Estimates, from a fitted model

ML-estimated room-temperature thermal conductivity [W/(m K)]:
K$_{3}$GeSe$_{3}$, 0.9
Ga11AgS17, 2.2
Pb$_{2}$MoAg$_{4}$Ba$_{2}$Se$_{10}$, 0.30
BiTiSbO$_{6}$ (P4$_{2}$nm, no. 102), 2.6
Ho$_{5}$Sn$_{2}$Sb$_{2}$, 8
Ga$_{3}$S$_{4}$, 2.5
CrBiS$_{3}$, 1.0
RbCuS, 1.5
Mo$_{0.49}$W$_{0.51}$S$_{2}$ (P$\bar{6}$m2, no. 187), 77
NiPdN (F$\bar{4}$3m, no. 216), 24
Al$_{2}$Cs$_{3}$As$_{3}$, 1.4
AgKS, 1.1
BeGa$_{0.1}$O$_{0.9}$, 23
Ca$_{0.74}$Sr$_{0.26}$F$_{2}$ (Fm$\bar{3}$m, no. 225), 4.3
Pb0.94Ga0.06Se, 1.3
PrOBiTe$_{2}$, 1.1
Yb$_{5}$In$_{1.98}$Al$_{0.02}$Sb$_{6}$, 1.5
Ru$_{12}$Bi$_{7}$Nd$_{2}$, 4.6
AlAgCa$_{4}$S$_{2}$Se$_{4}$, 0.72
FeZrSb, 9
TbSCl$_{0.36}$I$_{0.64}$, 1.5
Rb2CdAs, 0.9
Ge0.15Sn0.85Te, 1.3
SnAg$_{8}$Te$_{6}$, 0.27
Co$_{2}$O$_{3}$, 17
ErCa$_{4}$B$_{3}$Te$_{10}$ (Cm, no. 8), 0.8
Cs$_{0.13}$Al$_{3.87}$Se$_{3}$, 1.8
Ni$_{2}$AlF$_{7}$ (P2$_{1}$/c, no. 14), 4.6
Sm$_{2}$GeO$_{5}$, 2.9
Na$_{0.98}$Ca$_{0.02}$ScO$_{2}$, 7.9
Sc0.94Yb0.06CoSe3 (R-3c), 2.1
OsMnCa$_{2}$O$_{6}$, 3.1